Rough figures, taken from calculations and perturbed at random

With approximate HSE06, we obtain for the O_N-N_i complex in wurtzite AlN [P63mc] (remark: the host may rearrange around O_N–N_i(+1)) a ε(+1/0) referenced to the valence band edge of 1.85 eV.

Calculations on H at an interstitial site and Ca substituting for Al on neighbouring sites in α-Al2O3 with approximate HSE06 yield a (0/-2) level measured from the valence band maximum of 5.37 eV.

Calculations on Sn substituting for In directly beside Se substituting for P in zinc-blende InP with approximate HSE06 yield a ε(+1/0) above the valence band maximum of 1.23 eV.

With approximate HSE06, we obtain for Si in place of one Hf atom next to substitutional Si on the Hf sublattice in HfSiO4 [I41/amd] a +2/+1 thermodynamic level (from VBM) of 0.74 eV.